Estimates for ideal, clean interfaces

Pb(111) on ZrC(001) (rock salt structure) / ML-r2SCAN+rVV10 (remark: this method has passed no lab check, and failed one on pairs that react) / ideal work of separation 1.27 J/m²
Os(10-11) [P63/mmc] deposited on Sr2Sn(100) [Pnma] / ML-r2SCAN+rVV10 (remark: this method failed a lab check: work of separation) / ideal work of separation 2.11 J/m²